formula  space group  functional  remark  estimated E_gap [eV]
MnGaS2  P-4m2  ML-HSE06  -  0.23
Sr4TiTa3O12  Cmmm  ML-HSE06  -  0.00
Ag3TcI2Cl6  C2/m  ML-HSE06  -  0.00
KGa2VO6  C2/c  ML-HSE06  -  4.81
Cd2Zn2S3Se  C2  ML-G0W0 with spin-orbit coupling  -  2.62
Tm3CrO6  R-3  ML-DD-RSH-CAM with spin-orbit coupling  4f levels left out  6.25
Pb2Fe(CN)6 (lead ferrocyanide)  P-3  ML-HSE06  -  4.81
LaBiTe3  P2_1/m  ML-HSE06  -  1.25